Estimated by a model fitted to DFT

SiC, vacancy-mediated Sn_C (V_C partner) carrying total charge +2, 4H; surrogate HSE06; migration barrier: 7.06 eV
Si, substitutional Cd on the Si sublattice diffusing with a Si vacancy with charge 0, diamond-cubic; estimated r2SCAN; migration barrier: 1.76 eV